ML estimates for real and hypothetical materials (not simulated directly)

## ZnSe(111)A/hexagonal MoTe$_{2}$(0001)
ML-r²SCAN+rVV10 with HSE06 band edges results
valence band step from MoTe$_{2}$ to ZnSe: 0.04 eV

## C$_{10}$H$_{20}$O$_{2}$ (P2$_{1}$), H-on-C antisite defect (H$_{C}$), in the growth limit that most favours this defect
ML-r²SCAN with HSE06 band edges results
remark: further charges may be stable
formation energy with the Fermi level at midgap: 1.22 eV

## Ga$_{2}$AsSb(001)/Tl interface
ML-r2SCAN meta-GGA results
interfacial energy γ: 0.54 J m⁻²

## NbZn3 on AlAs(110)
ML-r2SCAN meta-GGA results
interfacial energy γ: 1.15 J m⁻²